{"compound": "Ge2PtSe4", "space_group": "Imma", "method": "ML-DFT-r2SCAN", "maximum Drude plasma frequency [eV]": 2.2}
{"compound": "BaCa2Cr6Si3Ir3", "space_group": "C2", "method": "ML-DFT-r2SCAN", "maximum Drude plasma frequency [eV]": 2.2}
{"compound": "Re2Ho2C3", "space_group": "C2/m", "method": "ML-DFT-r2SCAN", "maximum Drude plasma frequency [eV]": 3.7}
{"compound": "Cu2Zn3Ba3", "space_group": "Cmcm", "method": "ML-DFT-r2SCAN", "maximum Drude plasma frequency [eV]": 3.0}
{"compound": "Sn4IrNiSc2", "space_group": "Amm2", "method": "ML-DFT-r2SCAN", "maximum Drude plasma frequency [eV]": 3.9}
{"compound": "TiMnLa2As4", "space_group": "P21/m", "method": "ML-DFT-r2SCAN", "maximum Drude plasma frequency [eV]": 2.2}
{"compound": "V2TiLiS4", "space_group": "P-3m1", "method": "ML-DFT-r2SCAN", "maximum Drude plasma frequency [eV]": 1.4}
{"compound": "Pt2V4CB", "space_group": "Pmc21", "method": "ML-DFT-r2SCAN", "maximum Drude plasma frequency [eV]": 3.3}
{"compound": "Zn5Ge2As4RuPt4", "space_group": "R-3m", "method": "ML-DFT-r2SCAN", "maximum Drude plasma frequency [eV]": 4.4}
{"compound": "Ga2Co2Ba", "space_group": "Fddd", "method": "ML-DFT-r2SCAN", "maximum Drude plasma frequency [eV]": 0.7}
{"compound": "Mn6RhBi2", "space_group": "P4/mmm", "method": "ML-DFT-r2SCAN", "maximum Drude plasma frequency [eV]": 3.5}
{"compound": "Ni5Pt3", "space_group": "Cmmm", "method": "ML-DFT-r2SCAN", "maximum Drude plasma frequency [eV]": 6.3}
{"compound": "InSn5Se4", "space_group": "I4/m", "method": "ML-r²SCAN+rVV10", "maximum Drude plasma frequency [eV]": 3.7}
{"compound": "Rh4Cu4YLaRb", "space_group": "R3", "method": "ML-DFT-r2SCAN", "maximum Drude plasma frequency [eV]": 2.9}
{"compound": "Au2Ni3Ba", "space_group": "P6/mmm", "method": "ML-DFT-r2SCAN", "maximum Drude plasma frequency [eV]": 3.8}
{"compound": "PbB3Cl12", "space_group": "P63/m", "method": "ML-DFT-r2SCAN", "maximum Drude plasma frequency [eV]": 0.9}
{"compound": "La8IrGe2", "space_group": "C2/m", "method": "ML-DFT-r2SCAN", "maximum Drude plasma frequency [eV]": 2.2}
{"compound": "Pt2Ag", "space_group": "I4/mcm", "method": "ML-DFT-r2SCAN", "maximum Drude plasma frequency [eV]": 6.4}
{"compound": "In2S", "space_group": "R-3m", "method": "ML-r²SCAN+rVV10", "maximum Drude plasma frequency [eV]": 4.5}
{"compound": "RhLa4Ca", "space_group": "P21/m", "method": "ML-DFT-r2SCAN", "maximum Drude plasma frequency [eV]": 2.3}
{"compound": "GaY4Se2O", "space_group": "P2/m", "method": "ML-DFT-r2SCAN", "maximum Drude plasma frequency [eV]": 3.5}
{"compound": "Zr12GaSb3", "space_group": "Pmmm", "method": "ML-DFT-r2SCAN", "maximum Drude plasma frequency [eV]": 3.4}
{"compound": "Cr3In", "space_group": "P4/mmm", "method": "ML-DFT-r2SCAN", "maximum Drude plasma frequency [eV]": 2.5}
{"compound": "Ba2MnSi6Ni3Ir3", "space_group": "P-6m2", "method": "ML-DFT-r2SCAN", "maximum Drude plasma frequency [eV]": 3.5}
{"compound": "Al4Au4Ba3", "space_group": "Immm", "method": "ML-DFT-r2SCAN", "maximum Drude plasma frequency [eV]": 4.0}
{"compound": "CrW3P8", "space_group": "Cm", "method": "ML-DFT-r2SCAN", "maximum Drude plasma frequency [eV]": 1.8}
{"compound": "Cu3Ga4ZrO12", "space_group": "Immm", "method": "ML-r²SCAN+U", "maximum Drude plasma frequency [eV]": 1.0}
{"compound": "SnInS2", "space_group": "P3m1", "method": "ML-r²SCAN+rVV10", "maximum Drude plasma frequency [eV]": 4.4}
{"compound": "ScFe6Ge6", "space_group": "P6/mmm", "method": "ML-DFT-r2SCAN", "maximum Drude plasma frequency [eV]": 2.1}
{"compound": "TiPtCa2", "space_group": "Fmm2", "method": "ML-DFT-r2SCAN", "maximum Drude plasma frequency [eV]": 2.9}
{"compound": "ZnBe5Cu4", "space_group": "P-1", "method": "ML-DFT-r2SCAN", "maximum Drude plasma frequency [eV]": 7.8}
{"compound": "AlCu6La2B", "space_group": "I4mm", "method": "ML-DFT-r2SCAN", "maximum Drude plasma frequency [eV]": 4.0}